Approximate values from a learned model for materials that may not exist

Ag2CdSiS4 (Pmn21), F on S's site, in the growth that favours it most | ML-r²SCAN with HSE06 band edges (remark: further charges may be stable) | formation energy with Fermi level in mid gap: 1.16 eV
orthorhombic rubidium samarium molybdenum oxide (RbSmMo2O8) (Pbcn), Mo_Sm defect, under the most favorable growth conditions for the defect | ML-r²SCAN with HSE06 band edges (remark: further charges may be stable) | formation energy with Fermi level in mid gap: 0.70 eV